Surrogate-model predictions

1. Fm3̄m PbSe(110) on top of F4̄3m BeS(110): surrogate r2SCAN+rVV10 work of separation (WoS) 0.3 J/m2
2. I4/mmm Mn₂Au(001) on top of P6₃/mmc Ti₂GaN(0001): surrogate r2SCAN+rVV10 work of separation (WoS) 3.8 J/m2
3. Cmcm Ta₃N₅(110) on top of Pnma GdScO₃(110): surrogate r2SCAN+rVV10 work of separation (WoS) 1.9 J/m2
4. Fm-3m Cu(111) on I41md TaP(001): surrogate r2SCAN+rVV10 work of separation (WoS) 4.2 J/m2
5. I4₁/amd Mo₂N(101) on top of P3̄m1 Ag₂F(011̄1): surrogate r2SCAN+rVV10 work of separation (WoS) 3.1 J/m2
6. Cmcm ZrSi(001) on top of Fm3̄m CoSi₂(111): surrogate r2SCAN+rVV10 work of separation (WoS) 2.9 J/m2
7. P4/mmm MnIr(112) on top of Immm Na₂PtO₂(001): surrogate r2SCAN+rVV10 (remark: this method failed a lab check: work of separation) work of separation (WoS) 1.3 J/m2
8. P-1 HfZrO4(001) [baddeleyite (001)] on I41/a CaWO4(001): surrogate r2SCAN+rVV10 work of separation (WoS) 2.4 J/m2
9. Pm-3m MgAu(110) on P63/mmc VP(10-10): surrogate r2SCAN+rVV10 work of separation (WoS) 1.7 J/m2
10. Pm3̄n V₃Si(110) on top of I4₁md NbAs(001): surrogate r2SCAN+rVV10 work of separation (WoS) 4.8 J/m2
11. P-3m1 Ag2BaS2(0001) on P-3m1 AgScSe2(10-10): surrogate r2SCAN+rVV10 work of separation (WoS) 0.6 J/m2
12. Fd3̄m Ag₂MoO₄(111) on top of Fdd2 PdF₄(110): surrogate r2SCAN+rVV10 work of separation (WoS) 1.7 J/m2
13. TiN(001) on HfSiO4(101) (zircon structure): surrogate r2SCAN+rVV10 (remark: this method failed a lab check: a work of adhesion's change between two substrates) interfacial cleavage energy 1.3 J/m2
14. P21/c Pd7Se2(001) on Fd-3m LaRu2(110): surrogate r2SCAN+rVV10 work of separation (WoS) 3.4 J/m2
15. Pna2₁ CdP₂(100) on top of I4̄2d ZnGeP₂(100): surrogate r2SCAN+rVV10 work of separation (WoS) 1.1 J/m2
16. P6₃/mmc AlTi₄N₃(0001) on top of P2₁/c SrNb₂O₆(010): surrogate r2SCAN+rVV10 (remark: this method failed a lab check: work of separation) work of separation (WoS) 2.7 J/m2